Rough figures, taken from calculations and perturbed at random

Pd migration by the interstitial mechanism in Al2O3 (space group C2/m) (θ-phase, charge 0) was studied in approximate r2SCAN, where its kinetic barrier to long-range diffusion (along [0 1 0]) equals 0.18 eV.
Within approximate HSE06, Sn on the In site paired with substitutional Zn on the Ga sublattice in crystalline InGaZnO4, with Ga and Zn ordered in rows is found to have an energy lowering upon pairing, Sn_In(+1) + Zn_Ga(0) → Sn_In–Zn_Ga(+1) of -0.34 eV.
Within approximate HSE06, the Ba_Hf-Sr_Hf complex in monoclinic HfO2 (space group P21/c) (remark: the host may rearrange around Ba_Hf–Sr_Hf(0); the host may rearrange around Ba_Hf(+1); a lower state of Ba_Hf(+1) may be missing; the host may rearrange around Sr_Hf(+2)) is found to have a binding energy (positive if they attract) (Fermi level at the host's own trapped hole's level) of 0.18 eV.
Within approximate HSE06, a nearest-neighbor pair of the nitrogen vacancy and a Mg_B substitution in zinc-blende BN is found to have a thermodynamic charge transition level (-1/-2) from the valence band of 5.77 eV.
The +3 state of interstitial W atoms in GaN (space group P63mc) (wurtzite, unpaired electrons: 1) was studied in approximate r2SCAN, where its long-range migration barrier (within the (0 0 1) plane) equals 1.38 eV.
Nb on Cu moving with a neighbouring V_Cu in Cu (space group Fm-3m) (fcc) was studied in approximate r2SCAN, where its migration barrier (in all three dimensions) equals 0.12 eV.
Sc on the Al sublattice immediately neighbouring Li substituting for Al in wurtzite AlN (space group P63mc) was studied in approximate HSE06, where its binding energy, neutral complex from neutral partners equals 0.13 eV.
Ge migration by the interstitial mechanism in In2O3 (space group Ia-3) (bixbyite, charge +2) was studied in approximate r2SCAN, where its rate-limiting migration barrier (in all three dimensions) equals 1.03 eV.
Within approximate HSE06, the 1NN complex of the Cl-on-C substitution with an interstitial O atom in 4H-SiC (space group P63mc) is found to have a binding energy (positive if they attract) (between neutral defects) of 3.47 eV.
Within approximate HSE06, one C atom in an interstitial position as a nearest neighbour of S on the Si sublattice in diamond cubic Si (space group Fd-3m) (remark: S_Si–C_i(0) can rearrange into a lower defect; S_Si–C_i(0) has rearranged away from the named sites; S_Si–C_i can rearrange into a lower defect) is found to have a binding energy of the neutral pair of 2.76 eV.
The Hf_Al-Sr_La complex in rhombohedral LaAlO3 (space group R-3c) was studied in approximate HSE06, where its ε(+2/+1) measured down from the conduction band edge equals 5.17 eV.
The nearest-neighbour pair of Be on the Ga sublattice and Al at a site normally held by Ga in beta-Ga2O3 (space group C2/m) was studied in approximate HSE06, where its binding energy, neutral complex from neutral partners equals -0.12 eV.
A single Cd atom replacing In and a single In vacancy on neighbouring sites in zinc-blende InP (space group F-43m) was studied in approximate HSE06 (remark: Cd_In–v_In(0) can rearrange into a lower defect; the host may rearrange around Cd_In–v_In(0); Cd_In–v_In can rearrange into a lower defect; v_In(0) can rearrange into a lower defect; the host may rearrange around v_In(0); v_In can rearrange into a lower defect), where its fixed-charge binding energy for Cd_In(-1) + v_In(0) + h⁺ → Cd_In–v_In(0) equals 2.21 eV.
Ta substituting for W beside an O atom occupying a Se site in 2H-WSe2 (space group P63/mmc) was studied in approximate HSE06, where its binding energy for E_F pinned at mid-gap equals 0.53 eV.
Within approximate HSE06, a vacancy on the N sublattice directly beside an empty Si lattice site in Si2N2O (space group Cmc21) (remark: v_N–v_Si can rearrange into a lower defect; v_N can rearrange into a lower defect; v_Si can rearrange into a lower defect) is found to have a stabilization energy of the pair in v_N(+1) + v_Si(0) → v_N–v_Si(+1) of 2.85 eV.
Within approximate HSE06, the Ga_Zn-S_O pair in wurtzite ZnO is found to have a binding energy (positive if they attract) (Fermi level at mid-gap) of -0.18 eV.
Within approximate HSE06, the nearest-neighbour configuration of C on the O sublattice and the N-on-O substitution in Hf0.5Zr0.5O2 in hafnia's polar orthorhombic form, with Hf and Zr in alternate (001) planes (remark: C_O–N_O(+5) may not be converged; a level of C_O–N_O may be missing) is found to have a ε(+5/+3) above the valence band maximum of 2.9 eV.
Mg on Sc's site next to Si on Sc's site in bixbyite Sc2O3 was studied in approximate HSE06, where its binding energy for Mg_Sc(-1) + Si_Sc(-1) → Mg_Sc–Si_Sc(-2) equals -0.04 eV.
The 1NN complex of the Al-on-Ge substitution with S occupying one Ge site in diamond-cubic Ge (space group Fd-3m) was studied in approximate HSE06, where its binding energy (positive if they attract) (Al_Ge(-1) + S_Ge(0) → Al_Ge–S_Ge(-1)) equals 0.47 eV.
S substituting for O immediately neighbouring the C-on-Si substitution in α-quartz SiO2 was studied in approximate HSE06 (remark: C_Si–S_O(-2) can rearrange into a lower defect; some electrons of C_Si–S_O(-2) may be the host's own; C_Si–S_O can rearrange into a lower defect; the host may rearrange around C_Si–S_O(-2)), where its transition level below conduction band (-1/-2) equals 1.31 eV.
Within approximate HSE06, the Zn-on-Ga substitution directly beside the Si_Ga substitutional defect in zinc-blende GaP is found to have a binding energy (positive if they attract) (between neutral defects) of 2.74 eV.
Sb on interstitial sites with charge -1 in ZrSiO4 (space group I41/amd) (zircon-type) was studied in approximate r2SCAN, where its hopping barrier for long-range diffusion (along [0 0 1]) equals 0.24 eV.
Within approximate HSE06, substitutional C on the S sublattice in 2H-WS2 (space group P63/mmc) is found to have a 0/-1 charge-state transition energy above the VBM of -0.29 eV.
A vacancy of O next to a vacancy of O in alpha-quartz GeO2 (space group P3121) was studied in approximate HSE06, where its energy lowering upon pairing, v_O(0) + v_O(0) + e⁻ → v_O–v_O(-1) equals 0.79 eV.
A V_C vacancy beside beryllium at a carbon site in C (space group Fd-3m) was studied in approximate HSE06, where its (-1/-2) level measured from the valence band maximum equals 2.49 eV.
Within approximate HSE06, As on Te's site next to P on Te's site in zinc-blende CdTe (space group F-43m) (remark: a lower state of As_Te–P_Te(+1) may be missing) is found to have a thermodynamic charge transition level (+1/-2) from the valence band of 0.47 eV.
C on Si's site next to Mg on Si's site in β-Si3N4 (space group P63/m) was studied in approximate HSE06 (remark: some electrons of C_Si–Mg_Si(-4) may be the host's own; C_Si–Mg_Si(-4) may not be converged), where its position of the -2/-4 level above the VBM equals 5.48 eV.
Interstitial H next to interstitial H in cubic Y2O3 was studied in approximate HSE06, where its complex binding energy for total charge 0 equals 0.46 eV.
Within approximate HSE06, the nearest-neighbour configuration of the V_B defect and a vacancy on the As sublattice in zinc-blende BAs (remark: v_As–v_B(-2) can rearrange into a lower defect; v_As–v_B can rearrange into a lower defect) is found to have a E(-2/-3) − E_VBM of 1.43 eV.
Within approximate r2SCAN, K interstitial carrying total charge +1 in ZrO2 (space group P21/c) (monoclinic) is found to have a migration barrier (along [0 1 0]) of 2.33 eV.
Au substituting Co and migrating via a Co vacancy in CoSi2 (space group Fm-3m) (fluorite-type) was studied in approximate r2SCAN, where its diffusion barrier (in all three dimensions) equals 2.24 eV.
The nearest-neighbour pair of an empty As lattice site and Si substituting for Ga in zinc-blende GaAs was studied in approximate HSE06 (remark: Si_Ga–v_As can rearrange into a lower defect; v_As can rearrange into a lower defect), where its complex binding energy for total charge 0 equals 0.23 eV.